Machine-learning estimates for known or invented materials (not first-principles results):

Q: What does ML-r2SCAN+rVV10 give for Cmcm MgTi2O5(110) on I-42m Zr3GeO8(001)?
A: The shortest film–substrate distance is 1.94 Å.

Q: What does ML-r2SCAN give for Sc6Rh5Ni (space group Cmmm)?
A: The predicted energy gap including spin-orbit interaction is 0.00 eV.